| Compound | Method | Electron barrier [eV] |
|---|---|---|
| K-terminated KMgF3(001) (cubic perovskite structure)/Os(0001) interface | ML-r2SCAN+rVV10 with HSE06 band edges | 6.05 |